Learned estimates of DFT results for known or invented materials (not simulated directly).

ML-DFT-r2SCAN predicts that Ba5(PO4)3Cl (P63/m) has a hole mass of 7 m_e.